Within ML-hybrid DFT (HSE06), the (100) surface plane of MgS₂ (Pa3̄, #205) (from the bulk band edges) is found to have an ionization potential of 6.32 eV. The (101) surface of Ra4Li5Ni4O2F17 (I4/mmm) (from the bulk band edges) was studied in ML-hybrid DFT (HSE06), where its ionization potential equals 5.74 eV. Within ML-hybrid DFT (HSE06), the (201) surface of Zr2Sb2O7 (C2/c) (from the bulk band edges) is found to have an ionization potential of 6.49 eV. Within ML-DFT (r2SCAN), the (010) surface plane of MoZnCa₂N₄ (Pmn2₁, #31) (from the bulk band edges) is found to have an ionization potential of 3.52 eV. Within ML-hybrid DFT (HSE06), the (101) surface of Bi2SeS2 (Pnma) (from the bulk band edges) is found to have an ionization potential of 6.16 eV. The (001) surface plane of Al₂Te₃ (P4₂/mnm, #136) (from the bulk band edges) was studied in ML-hybrid DFT (HSE06), where its ionization potential equals 5.71 eV. Within ML-hybrid DFT (HSE06), the (0001) surface of HfO2 (P-3m1) (from the bulk band edges) is found to have an ionization potential of 9.07 eV. Within ML-hybrid DFT (HSE06), the (001) surface plane of LiSrSbOSe₂ (P2₁/m, #11) (from the bulk band edges) is found to have an ionization potential of 5.52 eV.